# Estimates from a network trained on simulations for possibly hypothetical materials (not calculations)

crystal & space group & system & method & remark & result \\
\hline
AlTaO₄ & P2/c & migration of the Al vacancy, ion charge: 3, path: the easiest & ML-HSE06 on a learned potential's paths & - & migration barrier 2.24 eV \\
Li6MgTe4 & P42/nmc & - & ML-r2SCAN meta-GGA & - & electronic permittivity by r2SCAN 4.66 \\
Fm-3m PaN(111) on Fm-3m SrO(100) & - & - & ML-r2SCAN+rVV10 with HSE06 band edges & this method failed a lab check & electron barrier 0.37 eV \\
ScPtSi & R3m & (0001) facet & ML-r2SCAN meta-GGA & - & surface energy 1.48 J/m2 \\